# Approximate values from a learned model for real and hypothetical materials

crystal	symmetry	case	theory	remark	result
YZnAgBi2Te6	P21/c	(101) surface plane	ML-r2SCAN+rVV10	-	surface energy γ 0.41 J/m^2
Li4Zr2Co2SeS7	P1	-	ML-r2SCAN and PBEsol+U	-	εs 23.5
NiPtO3	C2/m	-	ML-r2SCAN	-	average electron effective mass 1.48 m₀
V3B3Co	Cmcm	(021) surface plane	an ML model of the study of adsorption in HSE06 (starting from r2SCAN's structures)	-	E_ads of CO (HSE06) -2.57 eV
CsSr4YAs4	P21/m	-	ML-r2SCAN	-	heat of formation -1.23 eV/atom
MgSnTeO6	P321	-	ML-r2SCAN	without LO-TO splitting	highest-frequency Γ mode without LO–TO splitting 765 cm^-1
amorphous Nb68La19Y13 oxide	-	-	ML-r2SCAN	a learned potential made the glass	total dielectric constant (electronic + ionic) 22.6
BaPtF6 (barium hexafluoroplatinate(IV))	Amm2	-	ML-r2SCAN	-	average electron effective mass 2.65 m₀